README: all listed values are machine-learned estimates of what the stated method would give and should not be cited as calculations or measurements. Some random noise has been added.

The dopant segregation energy (positive if the dopant prefers the semiconductor interior to every interface site) obtained with surrogate r2SCAN for the Al interstitial at the plane of contact between amorphous Lu0.8Ti0.2O1.6 and Si(001) (remark: an idealized interface; a learned potential made the glass) is -2.68 eV.
For a system consisting of an interstitial Pd atom at the interface of Na on Si(001) (remark: an idealized interface), the surrogate r2SCAN energy of segregation (dopant at the optimal interface site minus dopant in the semiconductor) is -1.3 eV.
For the segregation energy (dopant energy at the best interface site minus that inside the semiconductor) for an interstitial Zn atom located at the Si(001)/amorphous Si0.7Ge0.3O2 boundary (remark: an idealized interface; a learned potential made the glass), the surrogate r2SCAN value is about -3.06 eV.
Note that the surrogate HSE06 pair binding energy (energy of the isolated neutral defects minus that of the neutral pair) for a pair of adjacent defects in α-Al2O3 comprising Ti substituting for Al and one C atom in place of a host Al atom is 0.6 eV.
Evaluating the neutral-state binding energy for the 1NN complex of an extra vanadium atom between lattice sites with a single Se atom replacing Ge in Ge with surrogate HSE06 gives about 1.2 eV.
Within surrogate r2SCAN, the solute segregation energy (energy with the dopant at its preferred interface site less that with it in the semiconductor) for the Ge_Si substitutional defect located at the Si(110)/Ta boundary (remark: an idealized interface) comes to 0.2 eV.
Applied to one Nb atom in an interstitial position trapped by the dopant-decorated vacancy TeV in Ge (remark: all defects neutral), surrogate HSE06 gives the incremental interstitial binding energy as 2.2 eV.
